{"formula": "Si3O10", "sg": "P1", "xc": "ML-HSE06", "estimated bandgap [eV]": 4.95}
{"formula": "antiperovskite Mg₃SbN", "xc": "ML-r²SCAN", "estimated bandgap [eV]": 1.33}
{"formula": "Ga₆RuSe₅", "sg": "#12", "xc": "ML-r²SCAN", "estimated bandgap [eV]": 0.29}
{"formula": "MgPd₃P₂", "sg": "#12", "xc": "ML-r2SCAN, quasi-harmonic to first order", "average linear CTE at room temperature (r2SCAN) [ppm/°C]": 14.0}
{"formula": "La₂TiO₅(1 1 0) slab", "sg": "#40", "xc": "ML-r²SCAN", "surface energy σ [J/m2]": 0.86}
{"formula": "Nb₃Sc/Al₂O₃ gate stack, with 2 interfacial O atoms per nm²", "xc": "ML-r²SCAN", "remark": "a learned potential made the glass", "unrelaxed work of separation [J/m2]": 3.39}
{"formula": "amorphous Ti57Ta43 oxide", "xc": "ML-r2SCAN+rVV10", "remark": "a learned potential made the glass", "formation energy [eV/atom]": -3.16}
{"formula": "orthorhombic Ag₃Sn (001)/cubic Cu₃VS₄ (100) stack", "xc": "ML-r2SCAN+rVV10 with HSE06 band edges", "remark": "this method failed a lab check", "n-type Schottky barrier height [eV]": 0.70}
{"formula": "amorphous As₄₈Y₁₄S₃₈", "xc": "ML-r²SCAN", "remark": "a learned potential made the glass", "zero-frequency dielectric constant": 15.0}
{"formula": "K2ZnMo2O8", "sg": "P-4", "case": "(100) surface", "xc": "ML-PBEsol", "ionization potential (IP) [eV]": 6.84}
{"formula": "Lu₆Si₃PtAu₂", "sg": "#1", "xc": "ML-r2SCAN, quasi-harmonic to first order", "average linear CTE at room temperature (r2SCAN) [ppm/°C]": 10.2}
{"formula": "Au (001) on AlN (10−10) (wurtzite type)", "xc": "ML-r2SCAN+rVV10 with HSE06 band edges", "n-type Schottky barrier height [eV]": 3.43}